# Properties predicted by machine learning (not calculations)

ML-HSE06 + SOC predicts that Zn0.4375Cd0.5625Se/InAs on Zn0.625Cd0.375Se(001) (remark: this method failed a lab check) has a CBO (InAs relative to Zn0.4375Cd0.5625Se) of -0.38 eV. ML-HSE06 + SOC predicts that the In0.4375Ga0.5625As0.0625P0.9375–Al0.6875Ga0.3125As0.3125P0.6875 heterointerface grown on Al0.75Ga0.25P(001) (remark: this method failed a lab check) has a CBO (Al0.6875Ga0.3125As0.3125P0.6875 relative to In0.4375Ga0.5625As0.0625P0.9375) of -0.24 eV. ML-HSE06 + SOC gives Al0.1875Ga0.8125As0.25Sb0.75/In0.3125Ga0.6875As on AlSb(110) (remark: this method failed a lab check) a CBO (In0.3125Ga0.6875As relative to Al0.1875Ga0.8125As0.25Sb0.75) of -0.80 eV. ML-HSE06 + SOC predicts that the Ge0.46875Si0.53125–Ge0.25Si0.75 heterointerface grown on Si0.75Ge0.25(110) (remark: this method failed a lab check) has a CBO (Si0.75Ge0.25 relative to Si0.53125Ge0.46875) of -0.08 eV.